Surrogate-model predictions

## Al (111) on Ni<sub>2</sub>In<sub>3</sub> (10-10)
surrogate r2SCAN+rVV10 results
work of separation: 2.38 J/m²

## TiIr<sub>3</sub> (110) on HfGe<sub>2</sub> (010)
surrogate r2SCAN+rVV10 results
work of separation: 5.16 J/m²